Machine-learning estimates, not calculations

| Crystal | Symmetry | System | Functional | Remark | Result |
|---|---|---|---|---|---|
| zinc-blende GaAs | F-43m | interstitial Na next to interstitial vanadium (V, which isn't a vacancy) | ML-estimated HSE | shallow levels aren't counted | transition level above valence band (+3/+2) 0.09 eV |
| 4H-SiC | P63mc | interstitial Be next to interstitial vanadium (V, which isn't a vacancy) | estimated HSE | shallow levels aren't counted | transition level above valence band (0/-1) 3.04 eV |
| hafnon (hafnium silicate) | - | substitutional magnesium on the silicon site complexed with an interstitial fluorine atom | estimated HSE | shallow levels aren't counted | transition level above valence band (-1/-2) 2.29 eV |
| β-gallium oxide | - | substitutional titanium on the gallium site complexed with an interstitial hydrogen atom | estimated HSE | shallow levels aren't counted | transition level above valence band (+2/+1) 3.12 eV |
| α-quartz germanium dioxide | #152 | native germanium interstitial complexed with a native germanium interstitial | surrogate HSE | shallow levels aren't counted | transition level above valence band (+2/0) 3.88 eV |
| bixbyite In2O3 | Ia-3 | S on O's site next to W on In's site | ML-HSE | shallow levels aren't counted | transition level above valence band (+7/+5) 0.06 eV |
| HfZrO4 | Pc | As on Zr's site next to N on O's site, an ordered alloy | ML-estimated HSE | shallow levels aren't counted | transition level above valence band (0/-2) 3.89 eV |
| sapphire (alumina) | - | substitutional lithium on the aluminum site complexed with substitutional nitrogen on the oxygen site | ML-predicted HSE | shallow levels aren't counted | transition level above valence band (+3/+2) 1.08 eV |
| 2H-MoS2 | P63/mmc | As on Mo's site next to B on Mo's site | surrogate HSE | shallow levels aren't counted | transition level above valence band (0/-1) 0.33 eV |
| MgO | Fm-3m | P on O's site next to Y on Mg's site | ML-estimated HSE | shallow levels aren't counted | transition level above valence band (+2/+1) 1.78 eV |
| HfO2 | Pca21 | Ta on Hf's site next to interstitial N | ML-predicted HSE | shallow levels aren't counted | transition level above valence band (-3/-4) 5.47 eV |
| c-silicon | - | substitutional tellurium complexed with an interstitial sodium atom | ML-estimated HSE | shallow levels aren't counted | transition level above valence band (+3/+2) 0.23 eV |